Machine-learning estimates, not calculations

2H-MoS2, extra Fe atom between lattice sites immediately neighbouring substitutional Re on the Mo site by surrogate HSE06 → binding energy for E_F pinned at the conduction band's bottom 0.23 eV
4H-SiC, complex of substitutional Ge on the C site and Ta occupying one Si site at nearest-neighbour separation by surrogate HSE06 → reaction energy gain for Ge_C(+1) + Ta_Si(+1) → Ge_C–Ta_Si(+2) 0.11 eV
zinc-blende GaAs, Mn interstitial and a single Nb atom replacing Ga on neighbouring sites by ML-estimated HSE06 → energy released by the reaction Nb_Ga(0) + Mn_i(0) → Nb_Ga–Mn_i(0) 0.55 eV
rutile TiO2 in P42/mnm, nearest-neighbor pair of substitutional scandium on the titanium sublattice and nickel substituting for titanium by ML-HSE06 → complex binding energy for total charge 0 0.34 eV
2H-WS2, nearest-neighbor pair of an extra, interstitial fluorine atom and substitutional boron on the tungsten sublattice by surrogate HSE06 → Fermi-level-dependent binding energy at the valence band's top 0.45 eV
HfO2 in Pca21, Cr_i interstitial beside lutetium at a hafnium site by estimated HSE06 → equilibrium binding energy at the conduction band's bottom -0.17 eV
zinc-blende GaSb, complex of an oxygen atom occupying an antimony site and silicon at an antimony site by estimated HSE06 → stabilization energy of the pair in O_Sb(+1) + Si_Sb(-1) → O_Sb–Si_Sb(0) 0.23 eV
tetragonal SrTiO3, Cd-on-Ti substitution in the first coordination shell of a single Mg atom replacing Sr by ML-HSE06 → binding energy (positive if they attract) (Cd_Ti(-2) + Mg_Sr(0) → Cd_Ti–Mg_Sr(-2)) 0.06 eV